{"formula": "ZnSi2As2Se2", "sg": "P-42m, #111", "xc": "ML-r2SCAN and r2SCAN+rVV10", "static dielectric constant κ": 11.0}
{"formula": "TiZr3C4", "sg": "R-3m, #166", "xc": "ML-DFT-r2SCAN", "bulk modulus B [GPa]": 235}
{"formula": "Ga2O3(010) (β-gallia structure) with an Ir(001) overlayer", "xc": "ML-r2SCAN+rVV10 with HSE06 band edges", "n-type Schottky barrier height [eV]": 1.25}
{"formula": "Hf3Li2Te7", "sg": "R3, #146", "xc": "ML-r2SCAN+rVV10", "effective mass (holes) [mₑ]": 0.46}
{"formula": "AgLa2LiTe2S2", "sg": "P21, #4", "xc": "ML-DFT-r2SCAN", "high-frequency dielectric constant": 7.56}
{"formula": "Ga2SrO4", "sg": "Pnma, #62", "xc": "ML-PBE0", "predicted Eg [eV]": 5.47}
{"formula": "Nd2SiGe3Ir4", "sg": "P2/m, #10", "xc": "ML-DFT-r2SCAN", "remark": "4f levels left out", "predicted Eg [eV]": 0.00}
{"formula": "LaLuO3/Ba0.5Sr0.5Hf0.25Ti0.75O3 on SrTiO3(001)", "xc": "an ML model of a dielectric-dependent hybrid + spin-orbit coupling", "remark": "this method failed a lab check", "CBO (second layer relative to the first layer) [eV]": -3.43}